# Values estimated by a neural network for known or invented materials

Crystal  Space group  Functional  Predicted band gap E$_{g}$ [eV]
Co$_{2}$Te$_{3}$ (cobalt telluride)  R-3  ML-DFT-r2SCAN  0.00
Nb-Bi compound Nb$_{3}$Bi  P4/nmm  ML-DFT-r2SCAN  0.00
Mg$_{12}$Pd$_{2}$Se$_{11}$S$_{4}$  P3  ML-r2SCAN+rVV10  0.32
LaMo$_{4}$N$_{5}$ (lanthanum molybdenum nitride)  Pca2$_{1}$  ML-DFT-r2SCAN  0.00
YHf2Cu2  I4/mmm  ML-DFT-r2SCAN  0.00
RbKLiPO$_{4}$  P2$_{1}$3  ML-DFT-r2SCAN  5.47
Ti$_{5}$NSn$_{2}$  I4/mmm  ML-DFT-r2SCAN  0.00
Pd-V-Ga compound PdV$_{2}$Ga  F-43m  ML-DFT-r2SCAN  0.00
Sr2Pt3O5  Immm  ML-DFT-r2SCAN  0.00
Ti$_{6}$CuAg$_{2}$Te$_{8}$Se$_{4}$  P3m1  ML-DFT-r2SCAN  0.00
Gd$_{9}$HfNb$_{4}$Bi$_{3}$O$_{30}$  C2/c  ML-DFT-r2SCAN  3.07
MnCo9GeBi  P-42m  ML-DFT-r2SCAN  0.00
Ni$_{2}$ScTaO$_{6}$ (nickel scandium tantalum oxide)  R3  ML-r2SCAN+U  3.74
Y$_{7}$CoI$_{12}$ (yttrium cobalt iodide)  R-3  ML-r2SCAN+rVV10  0.27
Zr-Nb-Mo compound Zr$_{13}$NbMo  I4/m  ML-DFT-r2SCAN  0.00
Ba-Ag-Zn-Au compound Ba$_{2}$Ag$_{3}$Zn$_{4}$Au  I-4  ML-DFT-r2SCAN  0.00